Machine-learning estimates, not calculations

When N on the B site paired with a vacant N site (NB–VN) in h-BN [No. 194] is calculated with ML-predicted HSE06, the complex binding energy for N<sub>B</sub><sup>1+</sup> + Vac<sub>N</sub><sup>1+</sup> -> (N<sub>B</sub>–Vac<sub>N</sub>)<sup>2+</sup> (positive means attraction) is 0.36 eV.
We ran estimated HSE06 on Ta on Si's site next to interstitial Cr in Si2N2O [Cmc21] and found that its complex binding energy for Ta<sub>Si</sub><sup>0</sup> + Cr<sub>i</sub><sup>0</sup> -> (Ta<sub>Si</sub>–Cr<sub>i</sub>)<sup>0</sup> (positive means attraction) is 1.29 eV.
When a Li substitutional on Hf paired with a N interstitial (Li<sub>Hf</sub>–N<sub>i</sub>) in o-HfO<sub>2</sub> [No. 29] is calculated with ML-HSE06, the complex binding energy for Li<sub>Hf</sub><sup>1-</sup> + N<sub>i</sub><sup>2+</sup> -> (Li<sub>Hf</sub>–N<sub>i</sub>)<sup>1+</sup> (positive means attraction) is 3.11 eV.
When La on W's site next to Ti on W's site in 2H-WS2 [P63/mmc] is calculated with ML-HSE06, the complex binding energy for neutral pair from neutral constituents (positive means attraction) is 1.01 eV.
We ran surrogate HSE06 on a Cl substitutional on O paired with an I substitutional on O (ClO–IO) in bixbyite In<sub>2</sub>O<sub>3</sub> and found that its complex binding energy for E<sub>F</sub> at the CBM (positive means attraction) is -0.15 eV.
We ran surrogate HSE06 on an As substitutional on La paired with a Zn substitutional on La (AsLa–ZnLa) in A-La<sub>2</sub>O<sub>3</sub> and found that its complex binding energy for neutral pair from neutral constituents (positive means attraction) is 1.79 eV.
When a Ge substitutional on Zr paired with a Mo substitutional on Zr (GeZr–MoZr) in monoclinic ZrO<sub>2</sub> is calculated with estimated HSE06, the complex binding energy for Ge<sub>Zr</sub><sup>2-</sup> + Mo<sub>Zr</sub><sup>0</sup> -> (Ge<sub>Zr</sub>–Mo<sub>Zr</sub>)<sup>2-</sup> (positive means attraction) is 0.09 eV.
When a Ti substitutional on Zn paired with Zn on the Ga site (TiZn–ZnGa) in monoclinic Ga1 In1 O4 Zn1 [No. 10] (alloy in an ordered configuration) is calculated with estimated HSE06, the complex binding energy for E<sub>F</sub> at the VBM (positive means attraction) is 0.11 eV.
We ran estimated HSE06 on interstitial C next to interstitial Co in diamond cubic Si [Fd-3m] and found that its complex binding energy for C<sub>i</sub><sup>0</sup> + Co<sub>i</sub><sup>1+</sup> -> (C<sub>i</sub>–Co<sub>i</sub>)<sup>1+</sup> (positive means attraction) is 0.99 eV.
We ran surrogate HSE06 on a Zn substitutional on Zr paired with a Cu interstitial (Zn<sub>Zr</sub>–Cu<sub>i</sub>) in monoclinic Hf1 O4 Zr1 [No. 7] (alloy in an ordered configuration) and found that its complex binding energy for Zn<sub>Zr</sub><sup>1-</sup> + Cu<sub>i</sub><sup>2+</sup> -> (Zn<sub>Zr</sub>–Cu<sub>i</sub>)<sup>1+</sup> (positive means attraction) is 1.44 eV.
We ran ML-predicted HSE06 on a Mn substitutional on Ga paired with a Ti substitutional on Ga (MnGa–TiGa) in zinc-blende GaAs and found that its complex binding energy for neutral pair from neutral constituents (positive means attraction) is 0.73 eV.
We ran estimated HSE06 on a Ca substitutional on Sn paired with a F substitutional on O (CaSn–FO) in rutile SnO<sub>2</sub> and found that its complex binding energy for Ca<sub>Sn</sub><sup>0</sup> + F<sub>O</sub><sup>1+</sup> -> (Ca<sub>Sn</sub>–F<sub>O</sub>)<sup>1+</sup> (positive means attraction) is 0.94 eV.
We ran ML-estimated HSE06 on a Sn substitutional on Cu paired with a Li interstitial (Sn<sub>Cu</sub>–Li<sub>i</sub>) in cubic Cu2 O1 [No. 224] and found that its complex binding energy for Sn<sub>Cu</sub><sup>0</sup> + Li<sub>i</sub><sup>0</sup> -> (Sn<sub>Cu</sub>–Li<sub>i</sub>)<sup>0</sup> (positive means attraction) is 0.77 eV.
When Sc on Al's site next to Sn on Al's site in wurtzite AlN [P63mc] is calculated with surrogate HSE06, the complex binding energy for Sc<sub>Al</sub><sup>0</sup> + Sn<sub>Al</sub><sup>1+</sup> -> (Sc<sub>Al</sub>–Sn<sub>Al</sub>)<sup>1+</sup> (positive means attraction) is -0.02 eV.
When Al on Si's site next to Sb on Si's site in 3C-SiC [F-43m] is calculated with ML-predicted HSE06, the complex binding energy for Al<sub>Si</sub><sup>1-</sup> + Sb<sub>Si</sub><sup>1+</sup> -> (Al<sub>Si</sub>–Sb<sub>Si</sub>)<sup>0</sup> (positive means attraction) is 0.42 eV.
When a P substitutional on N paired with a Sn substitutional on Ga (PN–SnGa) in wurtzite GaN is calculated with surrogate HSE06, the complex binding energy for P<sub>N</sub><sup>0</sup> + Sn<sub>Ga</sub><sup>1+</sup> -> (P<sub>N</sub>–Sn<sub>Ga</sub>)<sup>1+</sup> (positive means attraction) is -0.06 eV.
We ran estimated HSE06 on C on O's site next to Sr on Zn's site in wurtzite ZnO [P63mc] and found that its complex binding energy for E<sub>F</sub> at the CBM (positive means attraction) is -0.1 eV.
We ran surrogate HSE06 on a Te substitutional on O paired with a vacant O site (TeO–VO) in corundum (Al<sub>2</sub>O<sub>3</sub>) and found that its complex binding energy for Te<sub>O</sub><sup>0</sup> + Vac<sub>O</sub><sup>1+</sup> -> (Te<sub>O</sub>–Vac<sub>O</sub>)<sup>1+</sup> (positive means attraction) is 1.41 eV.
When a vacant O site paired with a Fe interstitial (Vac<sub>O</sub>–Fe<sub>i</sub>) in zircon-type HfSiO<sub>4</sub> is calculated with surrogate HSE06, the complex binding energy for Vac<sub>O</sub><sup>2-</sup> + Fe<sub>i</sub><sup>0</sup> -> (Vac<sub>O</sub>–Fe<sub>i</sub>)<sup>2-</sup> (positive means attraction) is 2.35 eV.
We ran surrogate HSE06 on a B substitutional on Mg paired with a Zr substitutional on Mg (BMg–ZrMg) in periclase (MgO) and found that its complex binding energy for E<sub>F</sub> at midgap (positive means attraction) is 0.01 eV.
When a N substitutional on Ge paired with an O interstitial (N<sub>Ge</sub>–O<sub>i</sub>) in zinc-blende SiGe [No. 216] (alloy in an ordered configuration) is calculated with surrogate HSE06, the complex binding energy for N<sub>Ge</sub><sup>1-</sup> + O<sub>i</sub><sup>0</sup> -> (N<sub>Ge</sub>–O<sub>i</sub>)<sup>1-</sup> (positive means attraction) is 0.97 eV.
When a Ca substitutional on Si paired with a Ta substitutional on Si (CaSi–TaSi) in beta-Si<sub>3</sub>N<sub>4</sub> is calculated with ML-predicted HSE06, the complex binding energy for E<sub>F</sub> at midgap (positive means attraction) is 1.46 eV.
When Nb on In's site next to interstitial Mn in zinc-blende InP [F-43m] is calculated with ML-predicted HSE06, the complex binding energy for Nb<sub>In</sub><sup>1+</sup> + Mn<sub>i</sub><sup>0</sup> -> (Nb<sub>In</sub>–Mn<sub>i</sub>)<sup>1+</sup> (positive means attraction) is 0.63 eV.
When a Ta substitutional on Zr paired with an Y substitutional on Zr (TaZr–YZr) in zircon-type ZrSiO<sub>4</sub> is calculated with ML-predicted HSE06, the complex binding energy for Ta<sub>Zr</sub><sup>0</sup> + Y<sub>Zr</sub><sup>1-</sup> -> (Ta<sub>Zr</sub>–Y<sub>Zr</sub>)<sup>1-</sup> (positive means attraction) is 0.08 eV.
We ran estimated HSE06 on F on O's site next to Sb on Sr's site in tetragonal SrTiO3 [I4/mcm] and found that its complex binding energy for neutral pair from neutral constituents (positive means attraction) is 0.28 eV.
We ran estimated HSE06 on a Ge substitutional on Sc paired with a Ni substitutional on Sc (GeSc–NiSc) in cubic Sc<sub>2</sub>O<sub>3</sub> [No. 206] and found that its complex binding energy for Ge<sub>Sc</sub><sup>1+</sup> + Ni<sub>Sc</sub><sup>2+</sup> -> (Ge<sub>Sc</sub>–Ni<sub>Sc</sub>)<sup>3+</sup> (positive means attraction) is -0.1 eV.
We ran estimated HSE06 on a Zn substitutional on Sn paired with a Cl interstitial (Zn<sub>Sn</sub>–Cl<sub>i</sub>) in romarchite (SnO) and found that its complex binding energy for E<sub>F</sub> at the VBM (positive means attraction) is 0.58 eV.
We ran ML-predicted HSE06 on Ni on Ge's site next to Sb on Ge's site in rutile GeO2 [P42/mnm] and found that its complex binding energy for Ni<sub>Ge</sub><sup>2-</sup> + Sb<sub>Ge</sub><sup>1+</sup> -> (Ni<sub>Ge</sub>–Sb<sub>Ge</sub>)<sup>1-</sup> (positive means attraction) is 0.86 eV.
When a Si substitutional on O paired with a Cu interstitial (Si<sub>O</sub>–Cu<sub>i</sub>) in rutile TiO<sub>2</sub> [No. 136] is calculated with ML-predicted HSE06, the complex binding energy for E<sub>F</sub> at midgap (positive means attraction) is 0.29 eV.
When a Ga substitutional on W paired with a Li interstitial (Ga<sub>W</sub>–Li<sub>i</sub>) in 2H-WSe<sub>2</sub> is calculated with ML-estimated HSE06, the complex binding energy for Ga<sub>W</sub><sup>1-</sup> + Li<sub>i</sub><sup>1+</sup> -> (Ga<sub>W</sub>–Li<sub>i</sub>)<sup>0</sup> (positive means attraction) is 0.52 eV.
We ran surrogate HSE06 on In on Mo's site next to N on S's site in 2H-MoS2 [P63/mmc] and found that its complex binding energy for In<sub>Mo</sub><sup>1-</sup> + N<sub>S</sub><sup>1-</sup> -> (In<sub>Mo</sub>–N<sub>S</sub>)<sup>2-</sup> (positive means attraction) is -0.06 eV.
We ran surrogate HSE06 on a Li interstitial paired with a Li interstitial (Li<sub>i</sub>–Li<sub>i</sub>) in alpha-quartz SiO<sub>2</sub> [No. 154] and found that its complex binding energy for Li<sub>i</sub><sup>1+</sup> + Li<sub>i</sub><sup>1+</sup> -> (Li<sub>i</sub>–Li<sub>i</sub>)<sup>2+</sup> (positive means attraction) is -1.17 eV.